Machine-learning estimates, not calculations

* Si, Ni at an interstitial site neighboring Mn at an interstitial site: surrogate DFT-HSE06 binding energy (positive if they attract) (between neutral defects) 0.34 eV